A fitted model's guesses for possibly hypothetical materials (not simulated directly).

Ba$_{2}$PdAu$_{3}$Sn$_{4}$ in Pc
functional: ML-DFT (r2SCAN)
bare conduction-electron plasma energy E$_{p}$: 4.29 eV

BaYMg$_{2}$Zn$_{4}$ in R$\bar{3}$m
functional: ML-DFT (r2SCAN)
bare conduction-electron plasma energy E$_{p}$: 4.04 eV

Mo$_{12}$CuSi$_{3}$ in Pmmm
functional: ML-DFT (r2SCAN)
bare conduction-electron plasma energy E$_{p}$: 4.12 eV

Ca$_{2}$RuPdAl$_{4}$ in Amm2
functional: ML-DFT (r2SCAN)
bare conduction-electron plasma energy E$_{p}$: 4.20 eV

Hf$_{4}$V$_{2}$Si$_{5}$ in Ibam
functional: ML-DFT (r2SCAN)
bare conduction-electron plasma energy E$_{p}$: 2.37 eV

ScRh$_{6}$GeSe$_{3}$ in P$\bar{6}$
functional: ML-DFT (r2SCAN)
bare conduction-electron plasma energy E$_{p}$: 2.25 eV

In$_{2}$Si$_{3}$ in R$\bar{3}$c
functional: ML-DFT (r2SCAN)
bare conduction-electron plasma energy E$_{p}$: 4.14 eV

CaFeGe in P4/nmm
functional: ML-DFT (r2SCAN)
bare conduction-electron plasma energy E$_{p}$: 1.22 eV

In$_{6}$IrZn$_{2}$ in P$\bar{3}$m1
functional: ML-DFT (r2SCAN)
bare conduction-electron plasma energy E$_{p}$: 5.82 eV

SrRu$_{2}$Ga$_{5}$ in Immm
functional: ML-DFT (r2SCAN)
bare conduction-electron plasma energy E$_{p}$: 4.13 eV

F$_{3}$CuSb$_{8}$ in R$\bar{3}$
functional: ML-DFT (r2SCAN)
bare conduction-electron plasma energy E$_{p}$: 2.14 eV

CuAuZn$_{4}$ in C2/m
functional: ML-DFT (r2SCAN)
bare conduction-electron plasma energy E$_{p}$: 8.53 eV